Surrogate-model predictions for materials that may not exist

compound  symmetry  method  bulk modulus K [GPa]
HfB4 (hafnium tetraboride)  Pm-3m  ML-r2SCAN+rVV10  237
Mo2PtN3  P-6m2  ML-r2SCAN  329
Sc3Ag2  I4/mmm  ML-r2SCAN  77
Zr2Cd15Sr2  R-3m  ML-r2SCAN  59
PtPd4CrP  P4/mmm  ML-r2SCAN  183
V2Ga2Ir  C2/m  ML-r2SCAN  161
VTlTa2Pu2Ca4O16  C2/c  ML-r2SCAN+U  121
Cd2AsCl  Pna21  ML-r2SCAN+rVV10  30.5